{"compound": "2L-BiMnSO₆", "method": "ML-r2SCAN+rVV10", "remark": "this method failed a lab check", "interlayer separation energy [J/m2]": 0.447}
{"compound": "Ba2YGaTe5", "space_group": "Cmc21", "method": "ML-r2SCAN+rVV10", "hole effective mass [m₀]": 0.73}
{"compound": "ThB2C", "space_group": "R-3m", "method": "ML-r²SCAN", "electrical resistivity at 300 K [μΩ-cm]": 25.9}
{"compound": "tetragonal CsHF₂ (cesium hydrogen fluoride)", "space_group": "No. 140", "system": "point defect O_F", "method": "ML-HSE06", "remark": "further charges may be stable", "(+/0) donor level above the valence band [eV]": 2.28}
{"compound": "rhombohedral Bi₆SeO₁₂", "space_group": "No. 148", "system": "point defect Mn_Bi", "method": "ML-r2SCAN with HSE06 band edges", "remark": "further charges may be stable", "(0/-) acceptor level above the valence band [eV]": 2.02}
{"compound": "Be2InSbN4", "space_group": "Pmn21", "method": "ML-r²SCAN", "K0 [GPa]": 164}
{"compound": "tetragonal Mg₈Nb₃NiAg₂Pd", "space_group": "No. 123", "method": "ML-r²SCAN", "ωp [eV]": 4.19}
{"compound": "Y2Te3", "space_group": "P21/m", "system": "at 300 K", "method": "ML-r2SCAN+rVV10", "isotope-pure lattice thermal conductivity (LTC) [W/m-K]": 2.44}
{"compound": "amorphous Al oxynitride with 34% N", "method": "an ML model of a learned potential", "ρ [g cm⁻³]": 2.99}
{"compound": "trigonal Y₄Ga₂Se₉", "space_group": "No. 165", "system": "(011̄1) surface", "method": "ML-r2SCAN+rVV10", "specific surface energy [J/m2]": 0.56}
{"compound": "glassy As₁₃Sb₂₉Se₂₇S₃₁ (at.%)", "method": "ML-r2SCAN+D3", "remark": "a learned potential made the glass", "formation energy [eV per atom]": -0.15}
{"compound": "AlP/In0.1875Al0.25Ga0.5625P on GaAs(001)", "method": "ML-HSE06 with spin–orbit coupling", "remark": "this method failed a lab check", "conduction-band offset (second layer minus the first layer) [eV]": 0.42}
{"compound": "orthorhombic Y₄SiTe₃", "space_group": "No. 65", "method": "ML-HSE06", "predicted energy band gap [eV]": 0.00}
{"compound": "Cd(0001) on a baddeleyite-structured ZrO₂(111) substrate", "method": "ML-r2SCAN+rVV10", "remark": "this method failed a lab check", "work of separation (WoS) [J/m2]": 0.52}
{"compound": "TaNb4Se4", "space_group": "I4/m", "system": "(110) surface", "method": "an ML model of the study of adsorption in HSE06+D4 (starting from r2SCAN's structures)", "ΔE_ads(CO) at the HSE06-D4 level [eV]": -1.36}
{"compound": "Rb2AgLuCl6", "space_group": "Fm-3m", "method": "ML-HSE06", "predicted energy band gap [eV]": 5.09}